Estimates for ideal, clean interfaces

- cubic Mo3Al2C(110) on a cubic SrTiO3(110) substrate: ML-predicted r2SCAN+rVV10 (remark: this method failed a lab check: work of separation) ideal work of separation 1.86 J m⁻²
- cubic Ag(100) on a rhombohedral InGaZnO4(11-20) substrate: ML-predicted r2SCAN+rVV10 (remark: this method failed a lab check: work of separation) ideal work of separation 1.19 J m⁻²
- Pm-3m ZrRh3(111) on P63/mmc AuSn(0001): ML-predicted r2SCAN+rVV10 ideal work of separation 3.17 J m⁻²
- MgTiO3(10−14)/Ca(001) interface: ML-predicted r2SCAN+rVV10 (remark: this method failed a lab check: a work of adhesion's change between two substrates) ideal work of separation 1.36 J m⁻²